Neural-network predictions for real and hypothetical materials (not calculations)

Compound & Symmetry & Case & Functional & Workfunction [eV] \\
\hline
TeGa2Al2 & I4/mmm & (001) surface & ML-r²SCAN & 4.58 \\
ScTi2Sb & P42/mmc & (221) surface & ML-r²SCAN & 3.49 \\